Q: What does ML-r²SCAN give for Ca4As2Te in #122 (remark: without LO-TO splitting)?
A: The highest-frequency Γ mode without LO–TO splitting is 228 cm⁻¹.

Task: estimate the ML-r²SCAN result for Sr2Rh3PdGa4 in P-4m2.
Answer: modulus of rigidity 30.5 GPa

Task: estimate the ML-r²SCAN result for intermetallic CaAgZn2 in #59.
Answer: Drude plasma frequency 5.41 eV

Task: estimate the ML-r²SCAN+rVV10 result for KNdTe4 in P4/nbm.
Answer: modulus of rigidity 18.8 GPa

Task: estimate the ML-r²SCAN+rVV10 result for Sr5Sn2As6 in Pbam.
Answer: effective mass of a hole (m*_h) 0.47 mₑ

Task: estimate the ML-r²SCAN result for scandium hafnium titanium nitride (Sc4Hf3TiN8) in #166.
Answer: predicted band gap 0.00 eV

Q: What does ML-r²SCAN+rVV10 give for melt-quenched amorphous aluminum strontium oxynitride (Sr/(Al+Sr) = 0.11, N/(N+O) = 0.41) (remark: a learned potential made the glass)?
A: The energy of formation ΔE_f is -2.41 eV atom⁻¹.

Task: estimate the ML-r²SCAN+U result for magnesium hafnium vanadium oxide (Mg2HfV2O6) in #62.
Answer: modulus of rigidity 93 GPa

Task: estimate the ML-r²SCAN with hybrid band edges result for amorphous SnTiO4 on monolayer MoTe2 (remark: a learned potential made the glass; this method failed a lab check).
Answer: electron injection barrier -0.33 eV

Task: estimate the ML-HSE result for Fe incorporated on the Zr sublattice in polar orthorhombic ZrO2 (remark: further charges may be stable).
Answer: (-/0) CTL above the VBM 0.87 eV

Q: What does ML-r²SCAN give for intermetallic ZrRhPdGa(3 1 1) in #216?
A: The surface formation energy is 1.65 J m⁻².

Task: estimate the ML-r²SCAN+rVV10 result for Li16Ta8TiNb7O32 in #8.
Answer: effective mass of a hole (m*_h) 3.08 mₑ

Task: estimate the ML model of a dielectric-dependent hybrid + SOC result for the β-AlGaO3/β-AlxIn1−xGaO3 (x = 0.75) interface, pseudomorphic on β-AlIn0.5Ga0.5O3(010) (remark: this method failed a lab check).
Answer: band offset VBM(first layer) − VBM(second layer) -0.01 eV

Q: What does ML-r²SCAN give for HfTa3C2 in P3m1?
A: The Drude plasma frequency is 3.33 eV.

Q: What does ML-r²SCAN give for magnesium gallium oxide (MgGa2O4) in #62?
A: The electronic dielectric permittivity ε_el (r2SCAN meta-GGA) is 3.77.

Task: estimate the ML model of a dielectric-dependent hybrid + SOC result for the lead titanate/BaTixGe1−xO3 (x = 0.5) interface, pseudomorphic on LaAl0.5Ga0.5O3(001) (remark: this method failed a lab check).
Answer: band offset CBM(second layer) − CBM(first layer) 1.02 eV